Machine-learning estimates, not calculations

## tetragonal VNi3(001)/rhombohedral nickel subsulfide (10-11)
estimated r2SCAN+rVV10 results
work of interfacial separation: 3.4 J m⁻²

## cubic MgAg(111)/L12 CuAu3(100)
estimated r2SCAN+rVV10 results
work of interfacial separation: 2.9 J m⁻²

## P63/mmc MnAs(10-10) on P4/nmm PrOI(001)
estimated r2SCAN+rVV10 results
remark: this method failed a lab check: work of separation
work of interfacial separation: 0.2 J m⁻²

## interface between AgMg(110) and barium fluoride (110) (fluorite type)
estimated r2SCAN+rVV10 results
remark: this method failed a lab check: a work of adhesion's change between two substrates
work of separation (WoS): 0.7 J m⁻²

## P213 PdGa(111) on Im-3m Fe(110)
estimated r2SCAN+rVV10 results
work of interfacial separation: 3.3 J m⁻²

## δ-ZnCl2(010)/rock-salt lithium fluoride (100)
estimated r2SCAN+rVV10 results
work of interfacial separation: 0.3 J m⁻²

## Cmc21 K2S3(010) on I-42m NiSi3P4(100)
estimated r2SCAN+rVV10 results
work of interfacial separation: 1 J m⁻²

## cubic TiW(100) [bcc (100)]/trigonal Ni2In3(0001)
estimated r2SCAN+rVV10 results
work of interfacial separation: 3 J m⁻²